Machine-learning estimates for real and hypothetical materials:

hexagonal Co(0001) contact on cubic BAs(110) by ML-r2SCAN+rVV10 with HSE06 band edges (remark: this method failed a lab check) -> ΦBn 1.23 eV